None of the values below was calculated or measured; each is a machine-learned estimate of what the named method would yield. Some random noise has been added.

The ML-HSE06 prediction for the association energy for neutral defects (> 0 is attractive) of F substituting for O complexed with interstitial Zr (F$_{\mathrm{O}}$–Zr$_{\mathrm{i}}$) in rutile tin dioxide is -0.7 eV.
Turning to Fe at an interstitial site complexed with a Zr vacancy defect in tetragonal zirconium orthosilicate (I41/amd), the ML-HSE06 association energy for neutral pair from neutral constituents (positive = bound) amounts to about 10.5 eV.
Modelling the (Ca$_{Ge}$ + V$_{O}$) complex in tetragonal GeO$_{2}$ with ML-HSE06, one finds that the binding energy for neutral defects (positive = bound) is 4.5 eV.
As for the Mg_Si–Ge_Zr pair in zircon (ZrSiO4), the binding energy (positive if they attract) (between neutral defects) with ML-HSE06 comes out at 0.92 eV.
Modelling the complex formed by an interstitial Na atom and an interstitial Al atom in rutile TiO2 (No. 136) with ML-HSE06, one finds that the association energy for neutral pair from neutral constituents (energy cost of separating the pair) is about 0.42 eV.
We report the ML-HSE06 pair binding energy (neutral pair from neutral constituents, positive = bound) for a complex of a Co interstitial and a Ru interstitial in CuAu-I ordered InGaAs2 (P-4m2, tetragonal, modeled as an ordered alloy) as about 1.29 eV.
Using ML-HSE06, we find that the Eb for neutral pair from neutral constituents (> 0 is attractive) for a nearest-neighbor La_Y–H_i pair in cubic O3Y2 (Ia-3, #206) is 1.36 eV.
Result for the As-W pair (AsP–WGa) in 3C-gallium monophosphide, ML-HSE06 level, association energy (isolated defects minus complex) for neutral pair from neutral constituents: about 0.1 eV.
The association energy for neutral defects (positive if bound) obtained with ML-HSE06 for substitutional Mg on the Hf site complexed with a vacancy on the Si sublattice in hafnon (hafnium(IV) silicate) is 2.3 eV.
We consider an adsorbed scandium atom adjacent to a single cobalt adatom in single-layer MoS2, for which the ML-HSE06 binding energy (neutral pair relative to its separate neutral parts, positive if bound) is 2.6 eV.
Within ML-HSE06, the Eb (neutral pair from neutral constituents, energy released on pairing) for a vacancy of O next to Se on O's site in α-Al2O3 (R-3c) comes to 0.1 eV.
Q: What is the ML-HSE06 pairing energy (energy released on pairing) for neutral defects for C on Ga's site next to Sb on Ga's site in zinc-blende GaP (F-43m)? A: about 0.77 eV.
At the ML-HSE06 level, the complex binding energy for neutral defects (energy cost of separating the pair) for a pair made of F at an interstitial site and N at an interstitial site (Fᵢ–Nᵢ) in GaSb is 1.79 eV.
ML-HSE06 predicts the binding energy (positive if they attract) (between neutral defects) for a Sc–Sr defect pair (Sc(Si)–Sr(Si)) in 3C-SiC (F-43m) to be 0.4 eV.
